Estimates for ideal, clean interfaces

ML-estimated r2SCAN+rVV10 gives magnesium oxide (001) (rock salt type) covered by zinc(0001) (remark: this method failed a lab check: a work of adhesion's change between two substrates) an ideal work of separation of 0.5 J/m^2.
ML-estimated r2SCAN+rVV10 predicts that a film of cubic silicon(100) on orthorhombic rhodium(III) sulfide (100) has an ideal work of separation of 2.1 J/m^2.
ML-estimated r2SCAN+rVV10 gives a film of rhombohedral silver indium oxide (01-12) on orthorhombic barium hydride (001) an ideal work of separation of 1.2 J/m^2.
ML-estimated r2SCAN+rVV10 predicts that a film of cubic aluminum(110) on hexagonal NbAu2(11-20) has an ideal work of separation of 3 J/m^2.
ML-estimated r2SCAN+rVV10 gives a film of hexagonal niobium digermanide (10-10) on tetragonal lead chlorofluoride (001) (remark: this method failed a lab check: work of separation) an ideal work of separation of 0.8 J/m^2.
ML-estimated r2SCAN+rVV10 predicts that a film of orthorhombic platinum monogermanide (001) on hexagonal niobium nitride (10-12) has an ideal work of separation of 3.7 J/m^2.
ML-estimated r2SCAN+rVV10 predicts that a film of cubic indium phosphide (110) on monoclinic arsenic triselenide (010) has an ideal work of separation of 0.4 J/m^2.
ML-estimated r2SCAN+rVV10 gives a film of cubic niobium monoxide (100) on hexagonal cadmium sulfide (10-10) (remark: this method failed a lab check: work of separation) an ideal work of separation of 1.7 J/m^2.
ML-estimated r2SCAN+rVV10 gives a film of cubic magnesium orthogermanate (111) on rhombohedral aluminum carbide (0001) an ideal work of separation of 1.8 J/m^2.
ML-estimated r2SCAN+rVV10 gives a film of orthorhombic zirconium monogermanide (001) on rhombohedral thallium(I) oxide (0001) (remark: this method failed a lab check: work of separation) an ideal work of separation of 0.8 J/m^2.
ML-estimated r2SCAN+rVV10 predicts that I4/mmm TiH2(101) on P4/nmm AcOCl(001) (remark: this method failed a lab check: work of separation) has an ideal work of separation of 0.3 J/m^2.
ML-estimated r2SCAN+rVV10 predicts that lithium tantalate (10−10) (lithium niobate type) covered by cobalt(0001) (remark: this method failed a lab check: a work of adhesion's change between two substrates) has an ideal work of separation of 1.4 J/m^2.
ML-estimated r2SCAN+rVV10 gives titanium monosilicide (001) (FeB type) covered by Pt3Sn(111) (remark: this method has passed no lab check, and failed one on pairs that react) an ideal work of separation of 3.5 J/m^2.
ML-estimated r2SCAN+rVV10 gives a film of cubic hafnium dodecaboride (110) on tetragonal zirconium silicon selenide (001) an ideal work of separation of 1.1 J/m^2.
ML-estimated r2SCAN+rVV10 gives a film of orthorhombic SrNbO3(101) on tetragonal manganese aluminum (001) an ideal work of separation of 3.1 J/m^2.
ML-estimated r2SCAN+rVV10 gives a film of orthorhombic Ti6Ge5(010) on cubic Ba3SnO(100) an ideal work of separation of 1.7 J/m^2.
ML-estimated r2SCAN+rVV10 predicts that a film of orthorhombic Ba2ZnAs2(010) on tetragonal terbium vanadate (100) has an ideal work of separation of 1 J/m^2.
ML-estimated r2SCAN+rVV10 predicts that a film of hexagonal strontium(0001) on tetragonal Nb3Si2(111) has an ideal work of separation of 1.9 J/m^2.
ML-estimated r2SCAN+rVV10 gives a film of hexagonal SrPd5(0001) on hexagonal CoSn(20-21) an ideal work of separation of 3.3 J/m^2.
ML-estimated r2SCAN+rVV10 gives a film of orthorhombic Sr3GeO(010) on orthorhombic magnesium silicon nitride (010) an ideal work of separation of 1.6 J/m^2.
ML-estimated r2SCAN+rVV10 gives P4/nmm AgLaOS(102) on Fm-3m GeTe(110) an ideal work of separation of 0.6 J/m^2.
ML-estimated r2SCAN+rVV10 gives barium tungstate (101) (scheelite type) covered by lithium(110) (remark: this method failed a lab check: a work of adhesion's change between two substrates) an ideal work of separation of 0.7 J/m^2.
ML-estimated r2SCAN+rVV10 predicts that a film of cubic cadmium selenide (110) on rhombohedral alumina(0001) has an ideal work of separation of 0.8 J/m^2.
ML-estimated r2SCAN+rVV10 gives a film of trigonal tantalum hemicarbide (01-11) on orthorhombic Ru4Si3(001) an ideal work of separation of 4 J/m^2.
ML-estimated r2SCAN+rVV10 gives P63/mmc Ti2AlC(0001) on Fm-3m LaMg3(111) an ideal work of separation of 2.5 J/m^2.
ML-estimated r2SCAN+rVV10 predicts that a film of orthorhombic tantalum monoboride (010) on cubic cadmium telluride (100) (remark: this method failed a lab check: work of separation) has an ideal work of separation of 2.5 J/m^2.
ML-estimated r2SCAN+rVV10 gives a film of monoclinic HZO(001) [ferroelectric hafnia (100)] on tetragonal potassium tetrachloropalladate(II) (001) an ideal work of separation of 0.2 J/m^2.
ML-estimated r2SCAN+rVV10 gives a film of cubic aluminum(111) on cubic beryllium sulfide (110) (remark: this method failed a lab check: work of separation) an ideal work of separation of 0.3 J/m^2.
ML-estimated r2SCAN+rVV10 gives a film of cubic aluminum(111) on tetragonal tantalum arsenide (001) an ideal work of separation of 4 J/m^2.
ML-estimated r2SCAN+rVV10 predicts that a film of cubic vanadium dihydride (111) on tantalum nitride (10-11) (P-62m) has an ideal work of separation of 2.7 J/m^2.
ML-estimated r2SCAN+rVV10 predicts that a film of rhombohedral cesium dichloroiodide (10-11) on hexagonal chromium disilicide (10-10) has an ideal work of separation of 2 J/m^2.
ML-estimated r2SCAN+rVV10 predicts that a film of cubic gold(111) on tetragonal copper cadmium tin sulfide (103) (remark: this method failed a lab check: work of separation) has an ideal work of separation of 0.9 J/m^2.